Values estimated by a neural network:

According to ML-r2SCAN+rVV10, C24H20BRb (I-42m) (remark: without LO-TO splitting) has a highest optical phonon frequency at Γ of 3194 1/cm.
According to ML-DFT-HSE06, La₂SmInO₆ (lanthanum samarium indium oxide) (No. 176) has an electronic contribution to the dielectric constant of 3.9.
According to ML-DFT-r2SCAN, a neutral Fe vacancy in Y5Ti5In5Fe2Cu2 (P4/m) (Fe-rich) has a formation energy E_f of 0.8 eV.
At the ML-r2SCAN+rVV10 level, potassium(110)/yttrium orthovanadate (100) (zircon type) (remark: this method failed a lab check) shows an interfacial work of separation of 0.7 J/m².